Surrogate-model predictions for possibly hypothetical materials

Calculations on Cr₃Ga₆Se₄S₈ (P4/mbm, #127) with ML-PBEsol+U, on the structure from r2SCAN+rVV10 yield a clamped-ion dielectric permittivity ε(∞) of 7.47.
Calculations on TiW₃Si₂ (C2/c, #15) with ML-r2SCAN yield a modulus of rigidity (G) of 130 GPa.
With ML-r2SCAN, we obtain for Al₂₄SnSi₄TcO₄₈ (Cm, #8) a modulus of rigidity (G) of 97 GPa.
Calculations on molybdenum trisulfide (MoS₃) (Pm, #6) with ML-r2SCAN yield a hole eff. mass of 1.28 m₀.
Calculations on the antimony trisulfide (100)/yttrium scandate (100) heterojunction with ML-r2SCAN+rVV10 with HSE06 band edges yield a band offset VBM(film) − VBM(substrate) of 1.78 eV.
Calculations on the amorphous Si₀.₈Al₀.₂O₁.₆₃N₀.₁₈/gallium nitride interface with ML-r2SCAN with hybrid band edges (remark: a learned potential made the glass; this method failed a lab check) yield a conduction band discontinuity (insulator minus the semiconductor) of 3.79 eV.
With ML-r2SCAN+rVV10, we obtain for the (110) facet of Hg₂SbAs₂I (C2/c, #15) an ionization energy of 5.39 eV.
With ML-r2SCAN+rVV10 with HSE06 band edges, we obtain for Fm-3m Co2FeGa(110) on Fd-3m C(110) (remark: this method failed a lab check) an electron barrier height of 4.26 eV.
Calculations on an As interstitial (Asᵢ) in K₆Na₅Li₄In₅As₁₀ (Cmce, #64) (growth conditions giving the lowest defect formation energy) with ML-r2SCAN+rVV10 with HSE06 band edges (remark: further charges may be stable) yield a defect formation enthalpy with the Fermi energy at midgap of 1.44 eV.
Calculations on amorphous Fe₆₇Hf₂₂B₁₁ alloy with ML-r2SCAN (remark: a learned potential made the glass; the modulus is about 15% above a fully relaxed glass's) yield a modulus of elasticity of 133 GPa.
Calculations on the (211) facet of YFeNi₄ (F4̄3m, #216) with ML-RPBE yield a *CO adsorption energy ΔE from RPBE of -1.90 eV.
With ML-r2SCAN, we obtain for Cu₈SiO₆ (C222, #21) an electron effective mass m* of 1.06 m₀.